Machine-learning estimates, not calculations

| Compound | Functional | Work of separation [J/m²] |
|---|---|---|
| niobium nitride (100) (Fm-3m) on top of yttrium antimonide (100) (Fm-3m) | ML-r2SCAN+rVV10 | 1.1 |